Surrogate-model predictions

Compound  Theory  Remark  Result
hexagonal NbN (10-10)/cubic LaTe (100) interface  ML-r2SCAN+rVV10  -  interface separation energy 1.98 J m⁻²
Sn (100)–BaO (110) (rock salt type) interface  ML-r2SCAN+rVV10  this method failed a lab check: a work of adhesion's change between two substrates  work of interfacial separation per unit area 1.02 J m⁻²